# Predictions of a model fitted to DFT for possibly hypothetical materials (not first-principles results)

Crystal	Method	Remark	Static relative permittivity εr
a-GeAlOxNy (Ge:Al = 95:5, O:N = 40:60)	ML-r2SCAN	a learned potential made the glass	10.2
amorphous Zn61Hf39 oxide	ML-r2SCAN	a learned potential made the glass	16.3
a-WSiOxNy (W:Si = 70:30, O:N = 50:50)	ML-r2SCAN	a learned potential made the glass	14.3
a-Ca₀.₆₄Te₀.₃₆O₁.₃₆	ML-r2SCAN	a learned potential made the glass	14.1